Approximate values: calculated results with some random noise added.

The short answer is that the approximate dielectric-dependent hybrid+SOC Ev(PbTiO3) - Ev(KNbO3) for the interface of PbTiO3 with KNbO3, pseudomorphic on SrTiO3(001) is 1.14 eV.
In approximate HSE06, the Eb (energy cost of separating the pair) for neutral defects associated with the Sc-Al pair (ScZr–AlZr) in monoclinic ZrO2 (remark: the host may rearrange around Al_Zr–Sc_Zr(0)) is about 1.6 eV.
With approximate r²SCAN, the E_seg (relative to bulk Si0.5Ge0.5) for sulfur replacing germanium or silicon at the interface of Si0.5Ge0.5 grown on (001)-oriented germanium (areal density 1.55 × 10¹⁴ cm⁻²) (remark: the alloy is an ordered stand-in) is about 0.06 eV.
Checked the approximate r2SCAN+rVV10 with HSE06 band edges Ev(RbTbSe2) - Ev(TiPtSn) for the RbTbSe2(10-14) [R-3m]/TiPtSn(110) [F-43m] heterojunction (remark: 4f levels left out) and got -1.50 eV.
Here the Schottky barrier height for holes for the Rh2Si/Si(001) metal-semiconductor junction, with Zr segregated at the interface (remark: this method failed its lab check) is given by approximate r2SCAN with HSE06 band edges as 0.81 eV.
For the metastable Ec − ε(0/-1) of Si on Hf's site next to interstitial O in HfO2 (Pca21), approximate HSE06 yields 3.33 eV.
The short answer is that the approximate r2SCAN+rVV10 with HSE06 band edges Ev(PtS2) - Ev(Mo0.5W0.5Se2) for a MoxW1−xSe2 (x = 0.5)/PtS2 van der Waals heterostructure (remark: this method failed a lab check: barrier for holes) is about -1.24 eV.
